Machine-learning estimates, not calculations

At the ML-estimated r2SCAN+rVV10 level, Bi2GeO5(100) [Cmc21] covered by ZrB12(100) [Fm-3m] (remark: this method failed a lab check: work of separation) shows a work of separation W_sep of 2.48 J m-2.

At the ML-estimated r2SCAN+rVV10 level, Fm-3m LiI(100) on P63/mmc MoTe2(0001) shows a work of separation W_sep of 0.25 J m-2.

At the ML-estimated r2SCAN+rVV10 level, R-3m PdCoO2(01-12) on F-43m ZnTe(110) (remark: this method failed a lab check: work of separation) shows a work of separation W_sep of 0.95 J m-2.

According to ML-estimated r2SCAN+rVV10, YSi(010) [Cmcm] covered by TaN(10-11) [P-62m] has a work of separation W_sep of 2.24 J m-2.

According to ML-estimated r2SCAN+rVV10, SnSb2Te4(0001) [R-3m] covered by Ti5Si3(0001) [P63/mcm] (remark: this method failed a lab check: work of separation) has a work of separation W_sep of 2.16 J m-2.

At the ML-estimated r2SCAN+rVV10 level, Tm(0001) [P63/mmc] covered by Nb2B3(010) [Cmcm] shows a work of separation W_sep of 3.53 J m-2.

According to ML-estimated r2SCAN+rVV10, SiGe(110) [F-43m] covered by Si3Ge(110) [P-4m2] [diamond structure (100)] has a work of separation W_sep of 2.2 J m-2.

At the ML-estimated r2SCAN+rVV10 level, the HfGeO4(001) (scheelite type)–Pd(001) interface (remark: this method failed a lab check: a work of adhesion's change between two substrates) shows a work of separation W_sep of 0.99 J m-2.